Machine-learning estimates (not simulated directly).

We ran ML-HSE06 with spin-orbit coupling where it matters, over all directions on monoclinic Ge2SeTe (No. 11) (carriers: electrons) and found that its electron effective mass m* is 0.221 m₀.

We ran ML-r2SCAN on the (0001) trigonal Hf3AsRhN2 surface (No. 164) and found that its electron work function is 4.71 eV.

When the (31-3) monoclinic KPb4O8 surface (No. 8) is calculated with ML-RPBE, the E_ads(H) from RPBE is -1.74 eV.

When Ag2S3O6 (C2/c) is calculated with ML-r2SCAN+rVV10, the effective hole mass is 2.69 m₀.

We ran ML-HSE06 with spin–orbit coupling on the In0.1875Ga0.8125As0.4375Sb0.5625–In0.9375Ga0.0625As0.8125Sb0.1875 heterointerface on a (110) ZnTe substrate (remark: this method failed a lab check) and found that its valence band lineup (first layer measured from the second layer) is 0.18 eV.

We ran ML-r2SCAN+rVV10 with HSE06 band edges on 1L Sb2Te3 supported on Hf (0001) (remark: this method failed a lab check) and found that its Ec − EF at the interface is -0.17 eV.

We ran ML-r2SCAN on a learned potential's paths on B migration by the vacancy mechanism in TiFeB (Cmcm) (path: the easiest) and found that its diffusion barrier is 1.65 eV.

We ran ML-r2SCAN+rVV10 on amorphous Te79La15Zr6 oxide (remark: a learned potential made the glass) and found that its mass density is 5.55 g/cc.

We ran ML-r2SCAN on tetragonal CrGeSbO6 (No. 102) (T/K = 300) and found that its κ_lat without phonon-isotope scattering is 35 W/mK.

When monoclinic KTi(SO4)2·H2O (No. 11) is calculated with ML-HSE06, the ε_inf is 2.53.

We ran ML-HSE06 with spin–orbit coupling on the In0.4375Ga0.5625As–Al0.375Ga0.625As0.1875Sb0.8125 heterointerface on a (001) InP substrate (remark: this method failed a lab check) and found that its valence band lineup (first layer measured from the second layer) is -0.52 eV.

When the MgCu2-type HfMo2 (100)/rhombohedral RbLaO2 (10-14) interface is calculated with ML-r2SCAN+rVV10 with HSE06 band edges (remark: this method failed a lab check), the Ec − EF at the interface is 0.75 eV.